Neural-network predictions for materials that may not exist.

Compound	Symmetry	System	Functional	Remark	Result
amorphous Sc43Sb37Y20 oxide	-	-	ML-HSE06	a learned potential made the glass	estimated band gap including tail states 4.40 eV
Ir3Nb/amorphous SiO2	-	-	ML-r2SCAN	a learned potential made the glass; this method failed a lab check	WF_eff 4.53 eV
CrSiTe3	No. 148	-	ML-r2SCAN+rVV10 and PBEsol+U	-	electronic contribution to the dielectric constant 13.8
amorphous Sc0.7Si0.3O1.65/1L WS2 stack	-	-	ML-r2SCAN with hybrid band edges	a learned potential made the glass; this method failed a lab check	conduction-band offset (Sc0.7Si0.3O1.65 minus WS2) 2.27 eV
Hg in the Ag matrix (T = 500 K)	-	-	ML-r2SCAN	-	GB segregation free energy -0.14 eV
film of InGaP2(112) (P-4m2) [zincblende (110)] on CuAlTe2(110) (I-42d)	-	-	ML-r2SCAN+rVV10 with HSE06 band edges	-	valence-band offset (InGaP2 minus CuAlTe2) -0.21 eV
ZrO2	P21/c	Nb on Zr's site	ML-r2SCAN	further charges may be stable	(0/-) acceptor level above the valence band 4.29 eV
Ni6In3Zn	No. 8	-	ML-r2SCAN	-	ω_p 3.97 eV
Y2Au/Si(001) metal-semiconductor junction, with As segregated at the interface	-	-	ML-r2SCAN	-	interfacial energy -0.61 J/m²
TlSiAsO6	No. 149	-	ML-HSE06	-	electronic contribution to the dielectric constant 4.04
Ba2MgInW2O10	No. 7	-	ML-HSE06	-	estimated bandgap 1.43 eV
SrCa(CBr3)2	Pmc21	Br vacancy	ML-r2SCAN with HSE06 band edges	further charges may be stable	(0/-) acceptor level above the valence band 3.66 eV
K2CN2	C2/m	(001) surface	ML-r2SCAN	-	γ_surf 0.33 J/m²
BrSe	Cmc21	at 300 K	ML-r2SCAN+rVV10	-	lattice thermal conductivity without isotope scattering 0.62 W/(m K)
In0.75Ga0.25As0.5625P0.4375/Ga0.4375Al0.5625As interface, pseudomorphic on InP(110)	-	-	ML-HSE06+SOC	this method failed a lab check	valence-band offset (In0.75Ga0.25As0.5625P0.4375 minus Al0.5625Ga0.4375As) 0.00 eV
Co(0001)/B-terminated HfB2(0001) interface	-	-	ML-r2SCAN+rVV10	this method failed a lab check	work of separation 5.01 J/m²